{"compound": "GaLa6C2(11-21)", "space_group": "P-62m", "method": "ML-r²SCAN+rVV10", "surface energy [J/m²]": 0.88}
{"compound": "Sr4Se3O", "space_group": "P4/mmm", "method": "ML-r²SCAN+rVV10", "electron effective mass [electron masses]": 0.43}
{"compound": "PtTe2 monolayer in contact with ZrSiS", "method": "ML-r²SCAN+rVV10 with HSE06 band edges", "remark": "this method failed a lab check", "electron barrier [eV]": 0.85}
{"compound": "amorphous As41Te37S22", "method": "ML-r²SCAN+D3", "remark": "a learned potential made the glass", "predicted gap without tail states [eV]": 1.23}